Learned estimates of DFT results for materials that may not exist (not simulated directly)

When a-Ga26Sb11Te63 is calculated with ML-r²SCAN with HSE06's shift (remark: a learned potential made the glass; this method failed a lab check), the predicted Tauc gap is 0.83 eV.
We ran ML-r²SCAN with HSE06's shift on a-Ge7Si17Se76 (remark: a learned potential made the glass; this method failed a lab check) and found that its predicted Tauc gap is 1.82 eV.
When a-Bi0.69Sc0.31O1.206N0.196 is calculated with ML-r²SCAN with HSE06's shift (remark: a learned potential made the glass; this method failed a lab check), the predicted Tauc gap is 2.77 eV.
We ran ML-r²SCAN with HSE06's shift on a-Ga16B33Te35Se16 (remark: a learned potential made the glass; this method failed a lab check) and found that its predicted Tauc gap is 1.43 eV.
When amorphous Si75Ca16B9 oxynitride with 24% N is calculated with ML-r²SCAN with HSE06's shift (remark: a learned potential made the glass; this method failed a lab check), the predicted Tauc gap is 5.66 eV.
When amorphous Si56Al44 oxynitride with 62% N is calculated with ML-r²SCAN with HSE06's shift (remark: a learned potential made the glass; this method failed a lab check), the predicted Tauc gap is 4.86 eV.
When a-Ge9As53Se38 is calculated with ML-r²SCAN with HSE06's shift (remark: a learned potential made the glass; this method failed a lab check), the predicted Tauc gap is 1.26 eV.
We ran ML-r²SCAN with HSE06's shift on amorphous Nb oxynitride with 20% N (remark: a learned potential made the glass; this method failed a lab check) and found that its predicted Tauc gap is 3.37 eV.
We ran ML-r²SCAN with HSE06's shift on a-Si0.44Ca0.41Zr0.15O0.191N0.933 (remark: a learned potential made the glass; this method failed a lab check) and found that its predicted Tauc gap is 3.43 eV.
When a-Sr0.69Lu0.31O1.054N0.067 is calculated with ML-r²SCAN with HSE06's shift (remark: a learned potential made the glass; this method failed a lab check), the predicted Tauc gap is 3.30 eV.
We ran ML-r²SCAN with HSE06's shift on a-As33Sb30Te37 (remark: a learned potential made the glass; this method failed a lab check) and found that its predicted Tauc gap is 0.52 eV.
When amorphous Al70Ba24B6 oxynitride with 21% N is calculated with ML-r²SCAN with HSE06's shift (remark: a learned potential made the glass; this method failed a lab check), the predicted Tauc gap is 4.47 eV.
We ran ML-r²SCAN with HSE06's shift on amorphous Si66Mo19Ge15 oxide (remark: a learned potential made the glass; this method failed a lab check) and found that its predicted Tauc gap is 4.60 eV.
We ran ML-r²SCAN with HSE06's shift on amorphous 69.7SnO2·12.4Ga2O3·18SiO2 (remark: a learned potential made the glass; this method failed a lab check) and found that its predicted Tauc gap is 2.71 eV.
We ran ML-r²SCAN with HSE06's shift on amorphous Sb40As60 (remark: a learned potential made the glass; this method failed a lab check) and found that its predicted Tauc gap is 0.46 eV.
When amorphous Ge46Lu20Zr19Si15 oxide is calculated with ML-r²SCAN with HSE06's shift (remark: a learned potential made the glass; this method failed a lab check), the predicted Tauc gap is 5.14 eV.
When amorphous Si26Ge14Sb25Se35 is calculated with ML-r²SCAN with HSE06's shift (remark: a learned potential made the glass; this method failed a lab check), the predicted Tauc gap is 0.84 eV.
When amorphous 72.6ZrO2·20.4Ta2O5·7Nb2O5 is calculated with ML-r²SCAN with HSE06's shift (remark: a learned potential made the glass; this method failed a lab check), the predicted Tauc gap is 4.58 eV.
We ran ML-r²SCAN with HSE06's shift on a-Hf0.65Te0.35O1.195N0.537 (remark: a learned potential made the glass; this method failed a lab check) and found that its predicted Tauc gap is 3.11 eV.
We ran ML-r²SCAN with HSE06's shift on amorphous 66.7SiO2·20.7Ta2O5·12.7B2O3 (remark: a learned potential made the glass; this method failed a lab check) and found that its predicted Tauc gap is 5.26 eV.
We ran ML-r²SCAN with HSE06's shift on amorphous Te60Bi32Ti4Zn4 oxide (remark: a learned potential made the glass; this method failed a lab check) and found that its predicted Tauc gap is 3.57 eV.
We ran ML-r²SCAN with HSE06's shift on amorphous 71Al2O3·24Ga2O3·5Nb2O5 (remark: a learned potential made the glass; this method failed a lab check) and found that its predicted Tauc gap is 4.65 eV.
We ran ML-r²SCAN with HSE06's shift on amorphous 73Nb2O5·27La2O3 (remark: a learned potential made the glass; this method failed a lab check) and found that its predicted Tauc gap is 4.38 eV.
When amorphous 47.1TiO2·35.3SiO2·9.4Y2O3·8.2Bi2O3 is calculated with ML-r²SCAN with HSE06's shift (remark: a learned potential made the glass; this method failed a lab check), the predicted Tauc gap is 4.17 eV.